Machine-learning estimates, not calculations

Cmcm ScGe(010) on Fm-3m Fe3Al(110) by estimated r2SCAN+rVV10 → work of separation (WoS) 2.77 J/m²